Estimates for ideal, clean interfaces

When P-3m1 TiSe2(0001) on Fm-3m CoSi2(111) is calculated with ML-r2SCAN+rVV10, the work of separation is 0.6 J/m².
We ran ML-r2SCAN+rVV10 on TiRu(110)/LaPb3(110) and found that its work of separation is 2.3 J/m².
We ran ML-r2SCAN+rVV10 on Pt(111)/YGe(001) and found that its work of separation is 3.7 J/m².
When Cr(110) on Mo2C(101) (ζ-Fe2N structure) is calculated with ML-r2SCAN+rVV10 (remark: this method has passed no lab check, and failed one on pairs that react), the work of separation is 4 J/m².
When CdTe(110)/CsCuO(110) is calculated with ML-r2SCAN+rVV10, the work of separation is 0.2 J/m².
We ran ML-r2SCAN+rVV10 on NiB(110)/AuSn(0001) and found that its work of separation is 2.6 J/m².
When Mo2GaC(10-10)/NbP(101) is calculated with ML-r2SCAN+rVV10, the work of separation is 2.4 J/m².
We ran ML-r2SCAN+rVV10 on TaGe2(0001)/TaSi2(0001) and found that its work of separation is 4.7 J/m².
We ran ML-r2SCAN+rVV10 on LiGa(110)/Ta3B2(100) and found that its work of separation is 2.8 J/m².
When P63/mmc Ru(0001) on P42/mmc PtS(110) is calculated with ML-r2SCAN+rVV10 (remark: this method failed a lab check: work of separation), the work of separation is 2.4 J/m².
When MoP(0001)/InP(111)B is calculated with ML-r2SCAN+rVV10 (remark: this method failed a lab check: work of separation), the work of separation is 4.1 J/m².
When Ta(110)/RbO(011) is calculated with ML-r2SCAN+rVV10 (remark: this method failed a lab check: work of separation), the work of separation is 0.4 J/m².
We ran ML-r2SCAN+rVV10 on NbAs2(10-1)/PdCu3(111) and found that its work of separation is 2.2 J/m².
When NiSi(011)/Ta3AlC2(0001) is calculated with ML-r2SCAN+rVV10, the work of separation is 4.8 J/m².
When I4/mmm NbPd3(101) on Pm-3n Mo3Si(110) is calculated with ML-r2SCAN+rVV10, the work of separation is 5.4 J/m².
When Fd-3m HfMo2(110) on P42/nmc ZrO2(100) is calculated with ML-r2SCAN+rVV10 (remark: this method failed a lab check: work of separation), the work of separation is 2.8 J/m².
We ran ML-r2SCAN+rVV10 on Bi2MoO6(100)/Ag2ZnSnS4(001) and found that its work of separation is 0.6 J/m².
We ran ML-r2SCAN+rVV10 on a La(001) coating on Ti5Si3(10−10) (remark: this method has passed no lab check, and failed one on pairs that react) and found that its work of separation is 2.4 J/m².